Surrogate-model predictions (not calculations)

Formula & Space group & Case & Theory & Remark & Result \\
\hline
(011)-oriented Y3PdSn3 surface & Cmcm & - & ML-DFT-r2SCAN & - & work function Φ 3.52 eV \\
Ta3SiC & P42/n & - & ML-DFT-r2SCAN & - & shear modulus 126 GPa \\
monoclinic AgSCN & - & - & ML-DFT-r2SCAN & - & me* 0.96 m₀ \\
non-crystalline arsenic-tellurium-selenium-sulfur (25 at.% As, 25 at.% Te, 22 at.% Se and 28 at.% S) & - & - & ML-r²SCAN+rVV10 & a learned potential made the glass & Young's modulus of elasticity 15.7 GPa \\
(010)-oriented CaCo2Ni3 surface & Cmmm & - & ML-DFT-r2SCAN & - & work function Φ 3.23 eV \\
Cu3Ir & I4/mmm & - & ML-DFT-r2SCAN & - & shear modulus 66 GPa \\
Al2O3–Cd3Mg interface & - & - & ML-DFT-r2SCAN & a learned potential made the glass & ideal work of separation with unrelaxed surfaces 1.06 J/m2 \\
BaGa(BO3)F2 & P63/m & - & ML-r²SCAN+U & - & formation energy -3.10 eV per atom \\
(010)-oriented Mo3HgN surface & Cmcm & - & ML-DFT-r2SCAN & - & H adsorption energy (r2SCAN) -0.13 eV \\
ZrO2–largely disordered LaMg interface, with 4.5 interfacial O atoms per nm² & - & - & ML-DFT-r2SCAN & a learned potential made the glass; this method failed a lab check & gate electrode EWF 3.44 eV \\
CaNiS & P-6m2 & - & ML-DFT-r2SCAN & - & estimated band gap 0.00 eV \\
GaPO4·H2O & P-1 & - & ML-DFT-r2SCAN & - & total (electronic + ionic) dielectric constant 7.1 \\
In9Ga5Bi3 & I41/acd & - & ML-DFT-r2SCAN & - & electron-phonon resistivity at 300 K 65 μΩ-cm \\
CoMoB metallic glass (atomic ratio Co:Mo:B = 37:31:32) & - & - & ML-DFT-r2SCAN & a learned potential made the glass & per-atom formation energy -0.03 eV per atom \\
interface of Bi0.5Y0.5LuO3 with SrZrO3 (substrate: AgNbO3(001)) & - & - & an ML model of a dielectric-dependent hybrid + spin-orbit coupling & this method failed a lab check & conduction-band edge of SrZrO3 above that of Y0.5Bi0.5LuO3 0.15 eV \\
CsKMnAs2O6 & P21 & - & ML-r²SCAN+U & - & bulk elastic modulus 28.1 GPa \\
Mg4Cu12Te3Se4SO8 & P1 & - & ML-DFT-r2SCAN & - & Drude plasma frequency 2.03 eV \\
(11-21)-oriented C40 NbGe2 surface & - & - & an ML model of the study of adsorption in HSE06+D4 (starting from r²SCAN's structures) & - & ΔE_H* (HSE06+D4) -0.20 eV \\
interface between Hf2Ni and AlSb(001) & - & - & ML-DFT-r2SCAN & - & areal energy density of the interface 0.40 J/m2 \\
MgMoO4 & R-3 & (01-12) surface, from the bulk band edges & ML-DFT-r2SCAN & - & ionisation energy 8.19 eV \\
Cr2C & I4/mcm & Cr migration by the vacancy mechanism, path: the easiest & ML-r²SCAN on a learned potential's paths & - & E_mig 2.06 eV \\
SrCu4O4 & C2221 & - & ML-r²SCAN+U+rVV10 & - & shear modulus 25.9 GPa \\
Na2InIrS4 & P2/m & - & ML-evGW0 & - & estimated band gap 2.37 eV \\
TaN(10-10) (P-62m) on an YTaO4(010) substrate & - & - & ML-r²SCAN+rVV10 with HSE06 band edges & this method failed a lab check & n-type Schottky barrier height 1.01 eV \\